Estimates, from a fitted model

# ML-estimated elastic constant C12 [GPa]; ML-estimated formation enthalpy [eV/atom]; ML-estimated volume per atom [Å³]; ML-estimated highest phonon frequency [cm^-1]
La3Au (Fm-3m) 30, -0.46, 32.1, 120